ML-r2SCAN predicts that Na2CN2 (I4/mmm) has an effective mass of electrons of 0.55 mₑ.
ML-HSE06 + SOC gives the AlGaAs (12.5% Al)/In0.3125Al0.5Ga0.1875P heterojunction, coherently strained to (001)-oriented GaAs (remark: this method failed a lab check) a valence band offset ΔEv (positive if lower in the second layer) of 0.64 eV.
ML-r²SCAN+rVV10 gives Zr-Ti-Nb-O glass (cation ratio Zr:Ti:Nb = 47:35:18) (remark: a learned potential made the glass) an elastic modulus (E) of 122 GPa.
ML-r²SCAN with HSE06's shift gives amorphous Te52Ti48 oxide (remark: a learned potential made the glass; this method failed a lab check) an estimated Tauc bandgap Eg of 3.61 eV.
ML-r2SCAN gives Tl in Ir at 800 K a grain boundary segregation free energy of -1.11 eV.
ML-r2SCAN gives a (102) slab of monoclinic magnesium titanium oxide (MgTi8O6) (No. 10) a workfunction of 3.48 eV.
ML-r²SCAN+rVV10 gives tetragonal ordered Cd0.8Zn0.2Te (No. 82) (at a temperature of 300 K) a lattice thermal conductivity without isotope scattering of 4.2 W m⁻¹ K⁻¹.
ML-r2SCAN predicts that triclinic BaCaLaBiO6 (No. 1) (temperature: 300) has a directionally averaged lattice thermal conductivity κl at 300 K for a monoisotopic composition (Peierls–Boltzmann equation, r2SCAN) of 1.89 W m⁻¹ K⁻¹.
ML-r²SCAN+U gives rhombohedral manganese thorium oxide (MnThO3) (No. 148) (remark: without LO-TO splitting) a highest Γ-point phonon frequency of 591 1/cm.
ML-r2SCAN predicts that a monoclinic FeCGe4(010) slab (No. 10) has a workfunction of 4.66 eV.
ML-r2SCAN gives monoclinic Li3Al(SbO3)2 (No. 14) (remark: without LO-TO splitting) a highest Γ-point phonon frequency of 801 1/cm.
ML-r²SCAN+rVV10 gives tetragonal ordered HgTe0.75Se0.25 (No. 115) a formation energy per atom of -0.17 eV/atom.
ML-r2SCAN gives the YRh2/ZnSe(110) interface a γ_int of -0.13 J m-2.
ML-r²SCAN with HSE06 band edges predicts that C on N's site in InGa3N4 (P-43m) (remark: further charges may be stable) has a (0/1-) defect level above the top of the valence band of 0.93 eV.
ML-r2SCAN predicts that trigonal DyYO2S (No. 156) has a formation energy per atom of -3.54 eV/atom.
ML-r2SCAN gives orthorhombic intermetallic Y3RuRh2 (No. 65) an estimated band gap of 0.00 eV.
ML-r2SCAN predicts that rhombohedral Na2Y5Sc2B11C2 (No. 146) has a modulus of rigidity (G) of 56 GPa.
ML-HSE06 + SOC gives the InAsSb (18.75% Sb)/InAlAs (62.5% In) heterojunction, coherently strained to (001)-oriented InP (remark: this method failed a lab check) a valence band offset ΔEv (positive if lower in the second layer) of 0.58 eV.
ML-r²SCAN+rVV10 predicts that an orthorhombic Bi3SbS6(100) slab (No. 36) has an ionization potential of 5.62 eV.
ML-r²SCAN with HSE06 band edges predicts that Mg_Ra in rhombohedral RaMg(CO3)2 (No. 167) (under the most favorable growth conditions for the defect) (remark: further charges may be stable) has a formation energy with the Fermi level at midgap of 1.76 eV.
ML-r2SCAN predicts that aluminum-tellurium-selenium glass (49 at.% Al, 13 at.% Te and 38 at.% Se) (remark: a learned potential made the glass) has a static relative permittivity of 10.8.
ML-r²SCAN+D4 predicts that the (103) surface of LaSbTe3 (Pnma) has a surface energy σ of 0.38 J m-2.
ML-r²SCAN with HSE06 band edges predicts that the Ti2Ga/3C-SiC(110) interface (remark: this method failed a lab check) has a Schottky barrier Φn of 0.29 eV.
ML-HSE06 + SOC predicts that the InAsP (93.75% P)/ZnSe heterojunction, coherently strained to (110)-oriented AlP0.5Sb0.5 (remark: this method failed a lab check) has a conduction band offset ΔEc (positive if lower in the first layer) of 0.15 eV.
ML-r²SCAN+rVV10 gives gallium-silicon-sulfur glass (54 at.% Ga, 5 at.% Si and 41 at.% S) (remark: a learned potential made the glass) a ΔE_form of -0.46 eV/atom.
an ML model of a dielectric-dependent hybrid + SOC predicts that Sr0.5Ca0.5TiO3/Na0.5Ag0.5Nb0.25Sb0.75O3 on SrHf0.75Ti0.25O3(001) (remark: this method failed a lab check) has a conduction band offset ΔEc (positive if lower in the first layer) of -0.81 eV.
ML-HSE06 gives a triclinic B10H8CdClN3O2(100) slab (No. 2) (from the bulk band edges) an ionization potential of 7.06 eV.
ML-r²SCAN+rVV10 gives a (0001) slab of trigonal strontium magnesium antimonide (SrMg2Sb2) (No. 164) an ionization potential of 4.17 eV.
ML-r²SCAN+rVV10 with HSE06 band edges predicts that AlAs(110) on Pb2ZrTiO6(100) [perovskite (110)] has a valence band offset ΔEv (positive if lower in the substrate) of 2.24 eV.
ML-r²SCAN with HSE06 band edges predicts that N_S in trigonal calcium copper sulfide (CaCu2S2) (No. 164) (remark: further charges may be stable) has a (0/1-) defect level above the top of the valence band of 0.16 eV.
ML-r²SCAN+U predicts that monoclinic NaMo2(PO4)3 (No. 5) has a modulus of rigidity (G) of 45.3 GPa.
ML-r²SCAN+U gives V_O× in monoclinic MgTaGe2O6 (No. 15) (O-rich conditions) a formation enthalpy of 4.18 eV.